Estimated by a model fitted to DFT

According to ML-r²SCAN+rVV10, a film of Co<sub>2</sub>FeGa(100) on tantalum dioxide (110) has an interface separation energy of 2.1 J m⁻².
According to ML-r²SCAN+rVV10, a film of cubic germanium telluride (111) on aluminum niobate (001) has an interface separation energy of 0.3 J m⁻².
According to ML-r²SCAN+rVV10, a film of neodymium scandate (100) on aluminum arsenide (110) has an interface separation energy of 2 J m⁻².
According to ML-r²SCAN+rVV10, a film of bismuth telluride (0001) on calcium fluoride (111) has an interface separation energy of 0.2 J m⁻².